Estimates, from a fitted model

# ML-estimated lattice constant a [angstroms]
TaBa5 [No. 123] = 5.372
LaFe4Au12 [No. 204] = 7.21
Fe1.9443Co0.0397P0.0095O3 [No. 167] = 5.135
Ge3Rb2S9Ti [P-3c1] = 9.90
CuNi2AgF7 [Fd-3m] = 8.24
Pd3Mo [P63/mmc] = 4.417
DySiIr2 [No. 141] = 7.04
TlV3 [No. 223] = 5.061